Estimates, from a fitted model

# ML-estimated characteristic Debye temperature [K]; ML-estimated bulk modulus [gigapascals]; ML-estimated polycrystalline shear modulus [GPa]; ML-estimated formation enthalpy [eV atom⁻¹]
Pt$_{0.8}$Se$_{0.2}$ | 200 200 46.5 -0.01
Ca$_{5}$Ge$_{2}$As$_{6}$ | 290 53 29.9 -0.9
NiGaSi | 400 140 58 -0.38
LaFeAsO$_{0.99}$F$_{0.01}$ (#129) | 320 90 44.2 -2.0
K$_{2}$CNSClO$_{4}$ | 240 17 8.7 -1.4
Ca$_{0.8}$Ni$_{0.2}$O | 580 130 79 -2.8
Ir0.58Rh0.36Se1.94Te0.06 | 230 110 43.4 -0.44
K0.2375Cu0.7125Ni1.86Se2 (I4/mmm) | 220 62 23.6 -0.37
Ni$_{3}$Li$_{2}$P | 420 110 55 -0.52
Fe$_{2}$Si$_{3}$Ni$_{8}$ (#137) | 460 200 81 -0.42
ScSbRh | 280 120 54 -1.0
TaSe$_{1.71}$S$_{0.29}$ | 200 49 28.6 -0.9
Ir$_{0.58}$I$_{0.0036}$Rh$_{0.3564}$Se$_{2}$ | 240 110 45.0 -0.44
GePdRu$_{2}$ | 330 230 84 -0.22
Nb$_{0.774}$Mo$_{0.086}$CoSb (#216) | 350 150 71 -0.32
Fe$_{0.31}$Ni$_{0.69}$Zn | 370 140 58 -0.20
RuIn$_{2}$Mg | 260 100 43.2 -0.22
FeTiSb | 350 110 57 -0.45
Fe$_{2.92}$Sn$_{0.72}$Ge$_{0.3}$Te$_{2}$ | 200 45 22.2 -0.15
Na2Pd3Se4 (Fddd) | 190 39 13.2 -0.63
GaPdGd | 220 90 29.5 -0.9
IrCu$_{4}$Lu | 280 160 56 -0.28
Te$_{2}$Ir$_{0.79}$Pt$_{0.21}$ (#164) | 200 67 32.6 -0.28
Bi$_{2}$Sr$_{2}$Ca | 180 31 17.6 -1.0
Y10NiSb3 | 250 58 31.7 -0.75
Ir$_{3}$Ta$_{2}$Al$_{8}$La | 360 150 81 -0.69
LiBPd3 | 270 140 44.7 -0.39
PdGaLa | 200 79 22.7 -0.9
IrZn$_{3}$Ge (#198) | 300 120 48.8 -0.27
Si$_{4}$Ir$_{2}$S (#227) | 360 170 84 -0.58
CsN2Os2 | 230 75 40.9 -0.05
Al$_{1.8}$Fe$_{1.2}$ | 580 140 84 -0.30